Rough figures, taken from calculations and perturbed at random

[approximate HSE06] α-Al2O3, one C atom in place of a host Al atom as a nearest neighbour of F at a site normally held by O (remark: C_Al–F_O(-3) has rearranged away from the named sites; C_Al–F_O(-4) can rearrange into a lower defect; C_Al–F_O(-4) has rearranged away from the named sites; C_Al–F_O(-4) may not be converged; C_Al–F_O can rearrange into a lower defect): transition level above valence band (-3/-4) = 6.79 eV
[approximate HSE06] monoclinic HfO2 (P21/c), In on Hf's site: thermodynamic charge transition level (0/-1) from the valence band = 1.29 eV
[approximate HSE06] hafnon (HfSiO4), 1NN complex of substitutional Ti on the Hf site with one N atom in place of a host O atom: location of ε(+1/0) above the valence band edge = 1.81 eV
[approximate HSE06] Hf0.5Zr0.5O2 in hafnia's polar orthorhombic form, with Hf and Zr in alternate (001) planes, V_O vacancy beside La in place of one Hf atom: (+2/+1) level measured from the valence band maximum = 0.64 eV
[approximate HSE06] rock-salt MgO, nearest-neighbour configuration of one B atom in place of a host Mg atom and the Ti_Mg substitutional defect (remark: B_Mg–Ti_Mg can rearrange into a lower defect): transition level above valence band (+3/+2) = 3.41 eV
[approximate HSE06] wurtzite AlN, Zn on Al's site next to interstitial H: transition level above valence band (+1/0) = 0.1 eV
[approximate HSE06] α-quartz GeO2, Hf_Ge-Y_Ge complex (remark: the host may rearrange around Hf_Ge–Y_Ge(+1); a lower state of Hf_Ge–Y_Ge(+1) may be missing; the host may rearrange around Hf_Ge–Y_Ge(+2)): ε(+2/+1) referenced to the valence band edge = 0.5 eV
[approximate HSE06] diamond cubic Si (Fd-3m), extra Cu atom between lattice sites paired with substitutional In on the Si site at nearest-neighbour distance (remark: at or just beyond a band edge in HSE06): +1/0 ionization level above the VBM = -0.17 eV